Estimated by a model fitted to DFT

estimated r²SCAN+rVV10 predicts that cubic GaAs (100) on hexagonal WSe$_{2}$ (0001) has a W$_{sep}$ of 0.34 J m⁻².

estimated r²SCAN+rVV10 predicts that fcc Cu (110) on orthorhombic SrGd$_{2}$O$_{4}$ (001) (remark: this method failed a lab check: work of separation) has a W$_{sep}$ of 1.09 J m⁻².

estimated r²SCAN+rVV10 predicts that hexagonal BN (0001) on monoclinic TiS$_{3}$ (001) has a W$_{sep}$ of 0.3 J m⁻².

estimated r²SCAN+rVV10 gives cubic DyH$_{2}$ (111) on orthorhombic Pd$_{3}$S (110) a W$_{sep}$ of 2.81 J m⁻².

estimated r²SCAN+rVV10 predicts that orthorhombic IrGe (011) on trigonal SrMg$_{2}$N$_{2}$ (10-11) (remark: this method failed a lab check: work of separation) has a W$_{sep}$ of 1.71 J m⁻².

estimated r²SCAN+rVV10 gives CsCl-type YbPd (111) on TiSi$_{2}$ (001) [Fddd] a W$_{sep}$ of 3.13 J m⁻².

estimated r²SCAN+rVV10 predicts that hexagonal Ti (0001) on hexagonal BaAg$_{5}$ (0001) has a W$_{sep}$ of 3.07 J m⁻².

estimated r²SCAN+rVV10 gives a Cu (001)/InTaO$_{4}$ (010) stack (remark: this method failed a lab check: a work of adhesion's change between two substrates) a W$_{sep}$ of 1.47 J m⁻².

estimated r²SCAN+rVV10 gives Pt(001) on C(001) (diamond structure) (remark: this method failed its lab check) a W$_{sep}$ of 3.65 J m⁻².

estimated r²SCAN+rVV10 gives an Al$_{3}$Sc (111)/BeO (11−20) stack (remark: this method failed a lab check: a work of adhesion's change between two substrates) a W$_{sep}$ of 0.59 J m⁻².

estimated r²SCAN+rVV10 predicts that orthorhombic Co$_{2}$Si (100) on tetragonal BaSrTi$_{2}$O$_{6}$ (100) [perovskite (110)] (remark: this method failed a lab check: work of separation) has a W$_{sep}$ of 1.48 J m⁻².

estimated r²SCAN+rVV10 gives tetragonal NbPd$_{3}$ (001) on tetragonal CoPt (101) a W$_{sep}$ of 4.73 J m⁻².